Estimated by a model fitted to DFT

* θ-Al2O3, Co_i-Fe_i pair: ML-estimated HSE06 binding energy of the +2 complex -0.32 eV
* diamond cubic Si, P on Si's site next to interstitial Co: ML-HSE06 fixed-charge binding energy for P_Si(+1) + Co_i(0) + e⁻ → P_Si–Co_i(0) 0.24 eV
* bulk 2H-MoS2, Nb on the Mo site next to W replacing a Mo atom: estimated HSE06 neutral-state association energy -0.13 eV
* monoclinic HfO2, Sc substituting for Hf with I at a site normally held by O as its nearest neighbour: ML-estimated HSE06 complex binding energy with E_F at mid-gap 0.82 eV
* beta-Ga2O3, nearest-neighbour configuration of the C_O substitutional defect and a vacancy left by a missing Ga atom: ML-estimated HSE06 pair binding energy (C_O(+4) + v_Ga(0) → C_O–v_Ga(+4)) 7.1 eV
* In0.5Ga0.5As, with In and Ga in alternate (001) planes (the real alloy is mostly random), Al atom occupying a Ga site next to a K interstitial: surrogate HSE06 binding energy (positive if they attract) (Fermi level at the conduction band's bottom) 0 eV
* 4H-SiC, Ge_Si-Mn_i complex: estimated HSE06 binding energy of the +2 complex -0.05 eV
* CaF2 [Fm-3m], complex of an extra F atom between lattice sites and Sr occupying one Ca site at nearest-neighbour separation: ML-predicted HSE06 binding energy evaluated at the conduction band's bottom 0.27 eV